Learned estimates of DFT results for possibly hypothetical materials:

| Compound | Space group | Theory | Total DOS at the Fermi energy [per eV per atom] |
|---|---|---|---|
| rhombohedral Au5Co4Mn | R-3m, no. 166 | ML-r²SCAN | 0.48 |